# Learned estimates of DFT results for possibly hypothetical materials (not calculations)

[ML-r2SCAN] In2AuZn2 (C2/m): shear wave velocity = 1.42 km/s
[ML-r2SCAN] As3AuMn3Ge2 (P-62m): E_coh with spin-orbit coupling = 3.43 eV per atom